Estimates for ideal, clean interfaces

At the ML-r2SCAN+rVV10 level, Al(001) on RuO2(101) (rutile structure) (remark: this method has passed no lab check, and failed one on pairs that react) shows a work of separation of 4.17 J/m². According to ML-r2SCAN+rVV10, LaSe(100)/In2Si2O7(110) (remark: this method failed a lab check: work of separation) has a work of separation of 1.99 J/m². According to ML-r2SCAN+rVV10, I4/mcm W2B(001) on I-42d CaGeN2(001) (remark: this method failed a lab check: work of separation) has a work of separation of 3.95 J/m². At the ML-r2SCAN+rVV10 level, SnO(001)/Cu3VS4(100) shows a work of separation of 0.73 J/m². At the ML-r2SCAN+rVV10 level, SrNb4O6(001)/Ir3Ge7(100) shows a work of separation of 1.55 J/m². According to ML-r2SCAN+rVV10, P63mc CdS(10-10) on Fm-3m CaO(100) has a work of separation of 0.68 J/m². According to ML-r2SCAN+rVV10, Fm-3m InTe(100) on Pm-3n Nb3Sn(110) has a work of separation of 2.65 J/m². According to ML-r2SCAN+rVV10, I4/mcm Pt3Ge(211) on P63/mmc Co(10-10) has a work of separation of 3.51 J/m². According to ML-r2SCAN+rVV10, LaMg3(110)/Zr2Se(110) has a work of separation of 1.99 J/m². At the ML-r2SCAN+rVV10 level, LaGa2(10-12)/Ni3Se2(10-11) shows a work of separation of 2.45 J/m². At the ML-r2SCAN+rVV10 level, VB(010)/CuSbS2(001) (remark: this method failed a lab check: work of separation) shows a work of separation of 2.91 J/m². According to ML-r2SCAN+rVV10, Pt3Ge2(001)/ZnCl2(100) (remark: this method failed a lab check: work of separation) has a work of separation of 0.61 J/m². According to ML-r2SCAN+rVV10, MgCu2(110)/Cu15Si4(110) has a work of separation of 3.28 J/m². At the ML-r2SCAN+rVV10 level, I4/mcm CsN3(110) on R-3m CaGa2As2(10-14) shows a work of separation of 0.2 J/m². According to ML-r2SCAN+rVV10, P42/mnm RuO2(110) on C2/c Ta2O5(111) (remark: this method failed a lab check: work of separation) has a work of separation of 0.92 J/m². At the ML-r2SCAN+rVV10 level, Pm-3m HoRh(111) on R-3m GeSb2Te4(0001) (remark: this method failed a lab check: work of separation) shows a work of separation of 1.99 J/m².